Formula; Method; Remark; ΔE_form [eV/atom]
amorphous Ta74Ti26 oxynitride with 24% N; ML-r2SCAN; a learned potential made the glass; -2.3
melt-quenched amorphous Te-Ge-Sb (27 at.% Ge and 3 at.% Sb, balance Te); ML-r2SCAN+D3; a learned potential made the glass; 0.1